Estimated by a model fitted to DFT

- c-Si, interstitial Cl immediately neighbouring Bi substituting for Si: ML-predicted HSE06 binding energy (positive if they attract) (Fermi level at the valence band's top) -0.37 eV
- 4H-SiC, Be on the Si site paired with S at a Si site: ML-HSE06 binding energy with pair and constituents neutral 4.93 eV
- α-Al2O3, Be in place of one Al atom paired with interstitial Cl: ML-predicted HSE06 neutral-state association energy 3.59 eV
- monoclinic HfO2, Si on Hf's site next to interstitial Hf: estimated HSE06 reaction energy gain for Si_Hf(-1) + Hf_i(0) → Si_Hf–Hf_i(-1) 2.65 eV